All results below come from a machine-learned surrogate that estimates what the named method would give; none is a calculation or measurement. Some random noise has been added.

In estimated DFT-r2SCAN, the relaxed adhesion energy (work per area to split the interface, minimized over which surface keeps the impurity) associated with an overlayer of Ni (001) on corundum-type Al$_{2}$O$_{3}$ (11$\bar{2}$0) with H impurities at 2.8e14 cm⁻² at the buried interface (remark: not checked against measurements) is 1.2 J m-2.
When the Al (111)/MgF$_{2}$ (110) stack with O impurities at 1.1e15 cm⁻² between the layers (remark: this method failed a lab check: a work of adhesion's change between two substrates) is treated with estimated r²SCAN+rVV10, the relaxed film-substrate work of separation is 0.84 J m-2.
The estimated r²SCAN+rVV10 number for the work of separation (relaxed separated slabs minus the joined interface, per unit area, with the impurity on its preferred side) of Ti-terminated Ti$_{3}$AlC$_{2}$ (0001) coated with Ni (111), with S at an areal density of 7.7 nm^-2 at the boundary (remark: this method has passed no lab check, and failed one on pairs that react) is about 2.50 J m-2.
According to estimated DFT-r2SCAN, the work of separation after relaxation for the Al (111)/V-terminated VB$_{2}$ (0001) junction incorporating Ti at 9.7 atoms per nm² (remark: not checked against measurements) equals about 4.3 J m-2.
Estimated relaxed separation work (lower of the values for leaving the impurity on the film or on the substrate) for a film of Fe (110) on Sn-terminated Zr$_{2}$SnC (0001) with 4.4 atoms/nm² of Ti at the interface (remark: this method has passed no lab check, and failed one on pairs that react) (estimated r²SCAN+rVV10): about 2.6 J m-2.
In the estimated r²SCAN+rVV10 description of a layer of TiAl (101) on a substrate of CaF$_{2}$ (111) with Cl at a dose of 8.9e14 cm^-2 sandwiched between them (remark: this method failed a lab check: a work of adhesion's change between two substrates), the work of separation (relaxed, with the impurity staying on whichever surface gives the lower energy) is 0.3 J m-2.
Turning to an interface holding O at a dose of 1.3e15 cm^-2 between Bi (0001) and N-terminated tungsten carbide-type TaN (10$\bar{1}$2) (remark: this method has passed no lab check, and failed one on pairs that react), the estimated r²SCAN+rVV10 relaxed adhesion energy (work per area to split the interface, minimized over which surface keeps the impurity) amounts to 0.87 J m-2.
Entry for a film of Ga (010) on ZrC (001) with 10.0 atoms/nm² of F at the interface (remark: this method has passed no lab check, and failed one on pairs that react): estimated r²SCAN+rVV10 work of separation (relaxed separated slabs minus the joined interface, per unit area, with the impurity on its preferred side) = 1.8 J m-2.
The estimated r²SCAN+rVV10 data give the separation energy per unit area (after relaxation, impurity kept on the side that minimizes the energy) for Bi (0001) deposited over 9.8e14 atoms/cm² of F on YOF (0001) (remark: this method failed a lab check: a work of adhesion's change between two substrates) as about 0.4 J m-2.
